Estimated by a model fitted to DFT

- alpha-quartz SiO₂, strontium–vacancy complex (Sr_Si–V_Si): ML-predicted HSE06 hybrid DFT (remark: shallow levels aren't counted) (3-/4-) transition level above the valence band 6.38 eV
- α-Al2O3 (space group R-3c), Cd on Al's site next to P on O's site: ML-predicted HSE06 hybrid DFT (remark: shallow levels aren't counted) (-/2-) double acceptor level above the valence band 4.27 eV
- monoclinic HfO2 (space group P21/c), interstitial Cu next to interstitial H: ML-estimated HSE06 hybrid DFT (remark: shallow levels aren't counted) (3+/2+) triple donor level above the valence band 2.06 eV
- monoclinic ordered Hf₀.₅Zr₀.₅O₂ (space group Pc, monoclinic), gallium–tantalum complex (Ga_Zr–Ta_Hf), chemically ordered alloy: surrogate HSE06 hybrid DFT (remark: shallow levels aren't counted) (2+/+) double donor level above the valence band 0.43 eV